ML-HSE06 hybrid DFT gives a (110) slab of Ba3Zn2O5 [Fmm2] (from the bulk band edges) an IP of 4.31 eV.

ML-HSE06 hybrid DFT predicts that a (010) slab of YAg3Sc2S6 [C2/m] (from the bulk band edges) has an IP of 6.11 eV.

ML-r2SCAN meta-GGA gives a (100) slab of BaMnW2O7 [P-1] (from the bulk band edges) an IP of 3.10 eV.

ML-HSE06 hybrid DFT gives a (01-12) slab of CuInO2 [R-3m] (from the bulk band edges) an IP of 5.58 eV.

ML-HSE06 hybrid DFT predicts that the (010) surface of InZr2TaO8 [P-1] (from the bulk band edges) has an IP of 8.10 eV.

ML-r2SCAN+rVV10 gives a (001) slab of Hf2H7InO8S [P-1] (from the bulk band edges) an IP of 6.18 eV.

ML-HSE06 hybrid DFT gives a (100) slab of BaPd2S3 [P4_12_12] (from the bulk band edges) an IP of 5.18 eV.

ML-HSE06 hybrid DFT gives a (100) slab of Mn2HgSiSe2S2 [C2] (from the bulk band edges) an IP of 6.03 eV.